Surrogate-model predictions

RuAl(110) coating on LaB₆(111) by surrogate r2SCAN+rVV10 (remark: this method has passed no lab check, and failed one on pairs that react) -> work of separation 2.6 J m⁻²
Fm3̄m Th(110) covered by Cmcm LaRh(010) by surrogate r2SCAN+rVV10 -> work of separation 2 J m⁻²
Pm3̄m CoAl(100) covered by Pm3̄m Ni₃Si(100) by surrogate r2SCAN+rVV10 -> work of separation 5.1 J m⁻²
Fm3̄m TiN(100) covered by Fm3̄m ThN(100) by surrogate r2SCAN+rVV10 -> work of separation 1.5 J m⁻²
Hf(0001) on CaF2(111) (fluorite structure) by surrogate r2SCAN+rVV10 (remark: this method failed a lab check: a work of adhesion's change between two substrates) -> work of separation 0.7 J m⁻²
Pnma SnSe(100) covered by P3̄m1 SrMg₂Sb₂(0001) by surrogate r2SCAN+rVV10 -> work of separation 0.6 J m⁻²
Ni(001) coating on MgO(110) by surrogate r2SCAN+rVV10 (remark: this method failed a lab check: a work of adhesion's change between two substrates) -> work of separation 2.4 J m⁻²
Pmmn RuB₂(001) covered by Pm3̄m TbZn(100) by surrogate r2SCAN+rVV10 -> work of separation 4 J m⁻²
I4/mmm Bi₂O₂Te(103) covered by R3̄m RbTmS₂(101̄4) by surrogate r2SCAN+rVV10 -> work of separation 0.9 J m⁻²
P4̄2₁c Pd₄S(100) covered by P6₂22 TaGe₂(0001) by surrogate r2SCAN+rVV10 -> work of separation 3.7 J m⁻²
Ce(111) coating on Al-ended LiAlO₂(101) by surrogate r2SCAN+rVV10 (remark: this method failed a lab check: a work of adhesion's change between two substrates) -> work of separation 2.1 J m⁻²
Pt3Sn(111) on Ta-ended Ta2N(10−11) (ε-Fe2N structure) by surrogate r2SCAN+rVV10 (remark: this method has passed no lab check, and failed one on pairs that react) -> work of separation 4.7 J m⁻²